Estimated by a model fitted to DFT

Compound, System, Theory, "Complex binding energy (F_N (q = +2) + Se_N (q = +1) → (F_N–Se_N) (q = +3), energy released on pairing) [eV]"
gallium nitride (GaN), Se_N–F_N center, ML-HSE06 hybrid DFT, -0.75